A fitted model's guesses for real and hypothetical materials (not simulated directly):

[ML-r2SCAN+rVV10 with HSE06 band edges] monoclinic Ag₂CdGeTeSe₃ in Cm, monoclinic, germanium-site aluminum (remark: further charges may be stable): (0/-) acceptor level above the valence band = 0.05 eV
[ML-r2SCAN with HSE06 band edges] monoclinic C₇H₁₂O₂ in P2₁, monoclinic, carbon monovacancy (remark: further charges may be stable): (0/-) acceptor level above the valence band = 5.27 eV
[ML-HSE06] MgZrIrIn in F-43m, V on In's site (remark: further charges may be stable): (0/-) acceptor level above the valence band = 0.54 eV
[ML-HSE06] NiO2 in P-3m1, F on O's site (remark: further charges may be stable): (0/-) acceptor level above the valence band = 1.70 eV
[ML-r2SCAN+rVV10 with HSE06 band edges] triclinic Sb₂OS₂ in P1̄, triclinic, oxygen-site fluorine (remark: further charges may be stable): (0/-) acceptor level above the valence band = 1.87 eV
[ML-DD-RSH-CAM] cubic AlAs in F4̄3m, cubic, aluminum-site iridium (remark: further charges may be stable): (0/-) acceptor level above the valence band = 1.62 eV
[ML-r2SCAN with HSE06 band edges] Bi10Mo3O24 in C2, Ta on Mo's site (remark: further charges may be stable): (0/-) acceptor level above the valence band = 0.68 eV
[ML-HSE06] rhombohedral HfTa₃O₆ in R3̄, rhombohedral, oxygen monovacancy (remark: further charges may be stable): (0/-) acceptor level above the valence band = 1.60 eV
[ML-r2SCAN with HSE06 band edges] cubic YN in Fm3̄m, cubic, yttrium-site zinc (remark: further charges may be stable): (0/-) acceptor level above the valence band = 0.02 eV
[ML-HSE06] orthorhombic Sc₂SnS₅ in Pbam, orthorhombic, tin-site chromium (remark: further charges may be stable): (0/-) acceptor level above the valence band = 0.39 eV
[ML-HSE06] monoclinic PdThO₃ in P2₁/m, monoclinic, oxygen monovacancy (remark: further charges may be stable): (0/-) acceptor level above the valence band = 1.75 eV
[ML-r2SCAN+rVV10 with HSE06 band edges] tetragonal Li₂SrTiSe₄ in I4̄2m, tetragonal, titanium monovacancy (remark: further charges may be stable): (0/-) acceptor level above the valence band = 1.54 eV
[ML-r2SCAN with HSE06 band edges] orthorhombic CdGeN₂ in Pna2₁, orthorhombic, germanium-site magnesium (remark: further charges may be stable): (0/-) acceptor level above the valence band = 0.83 eV
[ML-r2SCAN+rVV10 with HSE06 band edges] trigonal ordered W₀.₅Mo₀.₅S₂ in P3̄m1, trigonal, molybdenum-site niobium (remark: further charges may be stable): (0/-) acceptor level above the valence band = 0.09 eV
[ML-HSE06] cubic BiRhSe in P2₁3, cubic, selenium-site carbon (remark: further charges may be stable): (0/-) acceptor level above the valence band = 0.68 eV
[ML-HSE06] tetragonal CaY₂Be₂P₄ON₁₀ in P4bm, tetragonal, yttrium monovacancy (remark: further charges may be stable): (0/-) acceptor level above the valence band = 0.76 eV
[ML-HSE06] orthorhombic ordered Ga₀.₂Al₀.₈P in Imm2, orthorhombic, phosphorus-site silicon (remark: further charges may be stable): (0/-) acceptor level above the valence band = 0.59 eV
[ML-r2SCAN+rVV10 with HSE06 band edges] Ca2Cu2S3 in P63/mmc, Cu on Ca's site (remark: further charges may be stable): (0/-) acceptor level above the valence band = 0.18 eV
[ML-DD-RSH-CAM] Mg(OH)2 in P-3m1, Mg on H's site (remark: further charges may be stable): (0/-) acceptor level above the valence band = 7.33 eV
[ML-r2SCAN with HSE06 band edges] triclinic ordered CaZr₀.₅Ti₀.₅SiO₅ in P1̄, triclinic, calcium-site lithium (remark: further charges may be stable): (0/-) acceptor level above the valence band = 1.37 eV
[ML-HSE06] monoclinic Na₃BP₂ in P2₁/c, monoclinic, phosphorus-site germanium (remark: further charges may be stable): (0/-) acceptor level above the valence band = 1.13 eV
[ML-DD-RSH-CAM] In2AsP in P-4m2, Mn on In's site (remark: further charges may be stable): (0/-) acceptor level above the valence band = 0.19 eV
[ML-DD-RSH-CAM] tetragonal In₂TeS₂ in I4₁md, tetragonal, tellurium monovacancy (remark: further charges may be stable): (0/-) acceptor level above the valence band = 2.46 eV
[ML-r2SCAN with HSE06 band edges] Na2MgSi5O12 in P2/c, Al on Si's site (remark: further charges may be stable): (0/-) acceptor level above the valence band = 1.70 eV
[ML-r2SCAN with HSE06 band edges] monoclinic LaBO₃ in P2₁/m, monoclinic, oxygen-site chlorine (remark: further charges may be stable): (0/-) acceptor level above the valence band = 4.49 eV
[ML-DD-RSH-CAM] orthorhombic Na₄Zr₂Si₄S₇O₇ in Pmc2₁, orthorhombic, sodium monovacancy (remark: further charges may be stable): (0/-) acceptor level above the valence band = 1.14 eV
[ML-HSE06] orthorhombic ordered MnSn₀.₅Ge₀.₅TeSe in Fmm2, orthorhombic, manganese monovacancy (remark: further charges may be stable): (0/-) acceptor level above the valence band = 0.12 eV
[ML-r2SCAN with HSE06 band edges] CaO2 in C2/c, S on O's site (remark: further charges may be stable): (0/-) acceptor level above the valence band = 3.84 eV
[ML-HSE06] L21 Fe₂ZrSi, iron-site nickel (remark: further charges may be stable): (0/-) acceptor level above the valence band = 0.82 eV
[ML-HSE06] tetragonal KHF₂ in I4/mcm, tetragonal, potassium monovacancy (remark: further charges may be stable): (0/-) acceptor level above the valence band = 1.63 eV
[ML-r2SCAN with HSE06 band edges] rhombohedral GaAlO₃ in R32, rhombohedral, oxygen-site sulfur (remark: further charges may be stable): (0/-) acceptor level above the valence band = 6.13 eV
[ML-HSE06] Ca2GeO4 in Pnma, P on O's site (remark: further charges may be stable): (0/-) acceptor level above the valence band = 3.52 eV